Surrogate-model predictions

When the C monovacancy as a nearest neighbour of one Li atom in an interstitial position in diamond (C) is calculated with ML-estimated HSE06 (remark: shallow levels aren't counted), the charge transition level (-1/-2) below the conduction band minimum is 0.43 eV.